Ba4MgSi2N6 (Fddd), P replacing Si, growth conditions most conducive to defect formation / ML-r2SCAN with HSE06 band edges (remark: further charges may be stable) / defect formation energy E^f for a mid-gap Fermi level -0.38 eV
Li2ZnGeS4 (Pmn21), interstitial Zn, in the growth that favours it most / ML-r2SCAN+rVV10 with HSE06 band edges (remark: further charges may be stable) / defect formation energy E^f for a mid-gap Fermi level 2.25 eV
Zn3MnS4 (P-43m), antisite Mn on the Zn sublattice, growth conditions most conducive to defect formation / ML-r2SCAN+rVV10 with HSE06 band edges (remark: further charges may be stable) / defect formation energy E^f for a mid-gap Fermi level -0.05 eV
Si5O(PO4)6 (R-3), C replacing O, growth conditions most conducive to defect formation / ML-r2SCAN with HSE06 band edges (remark: further charges may be stable) / defect formation energy E^f for a mid-gap Fermi level 4.77 eV
SrMgP3O2N5 (P21/c), Mg vacancy, in the growth that favours it most / ML-r2SCAN with HSE06 band edges (remark: further charges may be stable) / defect formation energy E^f for a mid-gap Fermi level 1.69 eV
Ag2CdGeSSe3 (Cm), F on Se's site, in the growth that favours it most / ML-r2SCAN+rVV10 with HSE06 band edges (remark: further charges may be stable) / defect formation energy E^f for a mid-gap Fermi level 1.05 eV
Hf3TiO8 (P-1), Al replacing Hf / an ML model of the study of a defect (r2SCAN, against HSE06's band edges) (remark: further charges may be stable) / defect formation enthalpy at mid-gap E_F under the growth conditions most favourable to the defect 1.26 eV
BeCO3 (P3_121), interstitial H / an ML model of the study of a defect (r2SCAN, against HSE06's band edges) (remark: further charges may be stable) / defect formation enthalpy at mid-gap E_F under the growth conditions most favourable to the defect 2.30 eV
Cu2SiTe3 (Cc), antisite Te on the Si sublattice, growth conditions most conducive to defect formation / ML-r2SCAN+rVV10 with HSE06 band edges (remark: further charges may be stable) / defect formation energy E^f for a mid-gap Fermi level 1.61 eV
LaSmSiO5 (I4/mmm), Zr replacing Sm, growth conditions most conducive to defect formation / ML-r2SCAN with HSE06 band edges (remark: further charges may be stable) / defect formation energy E^f for a mid-gap Fermi level -0.19 eV
CaAg2GeSe4 (P-42m), antisite Ge on the Ag sublattice, growth conditions most conducive to defect formation / ML-r2SCAN with HSE06 band edges (remark: further charges may be stable) / defect formation energy E^f for a mid-gap Fermi level 1.03 eV
MgGeO3 (Cmcm), interstitial Na / an ML model of the study of a defect (r2SCAN, against HSE06's band edges, with one trapped carrier's self-interaction removed) (remark: further charges may be stable) / defect formation enthalpy at mid-gap E_F under the growth conditions most favourable to the defect 4.07 eV
BiSbTe3 (R3m), interstitial Li / an ML model of the study of a defect (r2SCAN+rVV10, against HSE06's band edges) (remark: further charges may be stable) / defect formation enthalpy at mid-gap E_F under the growth conditions most favourable to the defect 0.53 eV
CaY2ZrO6 (R3), Ti replacing O, growth conditions most conducive to defect formation / ML-r2SCAN with HSE06 band edges (remark: further charges may be stable) / defect formation energy E^f for a mid-gap Fermi level 1.65 eV
AgInS2 (I-42d), Sr replacing Ag, growth conditions most conducive to defect formation / ML-r2SCAN with HSE06 band edges (remark: further charges may be stable) / defect formation energy E^f for a mid-gap Fermi level 0.84 eV
Pt4Hf3S14 (R-3), F replacing S, growth conditions most conducive to defect formation / ML-r2SCAN+rVV10 with HSE06 band edges (remark: further charges may be stable) / defect formation energy E^f for a mid-gap Fermi level 1.23 eV
CaCdHf2O6 (R3), Cl on O's site, in the growth that favours it most / ML-r2SCAN with HSE06 band edges (remark: further charges may be stable) / defect formation energy E^f for a mid-gap Fermi level 1.67 eV
Ga4AsP3 (Amm2), Se replacing P, growth conditions most conducive to defect formation / ML-r2SCAN+rVV10 with HSE06 band edges (remark: further charges may be stable) / defect formation energy E^f for a mid-gap Fermi level 0.47 eV
Cu2Al2Te3Se (C2), F replacing Te, growth conditions most conducive to defect formation / ML-r2SCAN+rVV10 with HSE06 band edges (remark: further charges may be stable) / defect formation energy E^f for a mid-gap Fermi level 2.67 eV
BiVO3 (R-3), Sb replacing Bi, growth conditions most conducive to defect formation / ML-r2SCAN with HSE06 band edges (remark: further charges may be stable) / defect formation energy E^f for a mid-gap Fermi level 0.39 eV
TiP2Pb2W2O17 (P2_1/c), O interstitial, growth conditions most conducive to defect formation / ML-r2SCAN with HSE06 band edges (remark: further charges may be stable) / defect formation energy E^f for a mid-gap Fermi level 2.28 eV
Mo2O3S (P3m1), Nb replacing Mo, growth conditions most conducive to defect formation / ML-r2SCAN+rVV10 with HSE06 band edges (remark: further charges may be stable) / defect formation energy E^f for a mid-gap Fermi level 0.23 eV
MgO (P6_3mc), interstitial Cu / an ML model of the study of a defect (r2SCAN, against HSE06's band edges) (remark: further charges may be stable) / defect formation enthalpy at mid-gap E_F under the growth conditions most favourable to the defect 3.60 eV
Cs4GaAlBi4 (P2_1/m), Si replacing Ga, growth conditions most conducive to defect formation / ML-r2SCAN+rVV10 with HSE06 band edges (remark: further charges may be stable) / defect formation energy E^f for a mid-gap Fermi level 0.60 eV